1. AlAs0.625P0.375/In0.5Ga0.5P on GaAs0.5P0.5(110): ML-HSE06 with spin–orbit coupling (remark: this method failed a lab check) hole barrier from the first layer into the second -0.32 eV